All values below are estimates from a machine-learned model of what the named method would give, not calculations or measurements. Some random noise has been added.

The segregation energy (dopant energy at the best interface site minus that inside the semiconductor) obtained with ML-r2SCAN for an interface between amorphous SiO2 and Ge(001) containing the Ga-on-Ge substitution (remark: an idealized interface; a learned potential made the glass) is -0.5 eV.
The binding energy (cost of moving the two defects far apart, all species neutral) that ML-HSE06 assigns to an interstitial vanadium atom with Na occupying one Si site as its nearest neighbour in SiGe (F-43m) is 2.4 eV.
Note on the Nb-on-Hf substitution and C occupying one Hf site side by side in HfO2 (P21/c) (remark: all defects neutral): defect-pair binding energy with ML-HSE06 is 0.65 eV.
The predicted pair stabilization energy (energy saved by combining two neutral defects into a neutral complex) for Cd substituting for Ge next to N at an interstitial site in germanium, using ML-HSE06, is 1.2 eV.
